Surrogate-model predictions

| Formula | Space group | Case | Method | Remark | Result |
|---|---|---|---|---|---|
| 4H-SiC | P63mc | complex of O occupying one C site and a single Cl atom replacing C at nearest-neighbour separation | ML-HSE06 | shallow levels aren't counted | transition level for +1/0 relative to the VBM 2.56 eV |
| HfZrO4 | Pc | nearest-neighbor pair of a nitrogen interstitial and a beryllium interstitial, an ordered alloy | estimated HSE06 | shallow levels aren't counted | transition level above valence band (+3/+1) 2.08 eV |
| w-AlN | - | Ga on Al's site next to interstitial Be | ML-HSE06 | shallow levels aren't counted | +2/0 level, VBM-referenced 3.79 eV |
| orthorhombic Si2N2O | - | Sr atom occupying a Si site paired with a Na_i interstitial | ML-predicted HSE06 | - | E_B (neutral) 5.62 eV |